Estimates, from a fitted model

# ML-estimated static dielectric constant; ML-estimated Debye temperature θ_D [K]
Al5Ga3CuO13 | 9.9 690
K3Bi2Br9 | 13.1 130
AgTa0.9Nb0.1O3 | 357 370
AgAuMoWO8 | 11.8 240
GaReO3 | 17.9 470
BeHAlGeS5 | 7.4 360
O20Pb7SeSi4Te | 20.8 260
NaInSe2S6 | 10.0 190
Nd3ReO8 | 21.6 390
K6Ca2La2P6O23 | 9.0 440
Mg2SiO3.96N0.04 | 7.1 780
Rb2Cd2Cr3O12 [P2_13, no. 198] | 7.6 280
Hf3AlAgGe3O14 | 14.8 390
NaPrS2O8 | 9.0 390
ErTa4AgO12 | 38.9 380
Ho5V2P3O20 | 10.1 450
Sc2NiS4 | 15.7 370
La2Hf2O5S2 | 21.7 360
CaIF | 8.3 210
Cd7As4H2Se2O22 | 9.7 310
Zr0.92Ba0.08O2 | 25.3 540
AgFe0.99Co0.01O2.06 | 14.1 330
MnMo(BO3)2 | 10.2 580
NdZrTaO6 | 31.9 440